Estimates from a network trained on simulations for real and hypothetical materials (not simulated directly)

1. I41/a BaMoO4(001) on R-3m NaScO2(0001): ML-r²SCAN+rVV10 with HSE06 band edges valence band step from NaScO2 to BaMoO4 -3.40 eV
2. germanium telluride (100) (Fm-3m)/copper gallium sulfide (110) (I-42d): ML-r²SCAN+rVV10 with HSE06 band edges valence band step from CuGaS2 to GeTe 0.96 eV
3. Ba2OTe (001) (P4/nmm)/BaAgSb (11-20) (P63/mmc): ML-r²SCAN+rVV10 with HSE06 band edges valence band step from BaAgSb to Ba2OTe -1.89 eV
4. cadmium tin phosphide (100) (I-42d)/BaCu2Se2 (100) (Pnma): ML-r²SCAN+rVV10 with HSE06 band edges valence band step from BaCu2Se2 to CdSnP2 -0.13 eV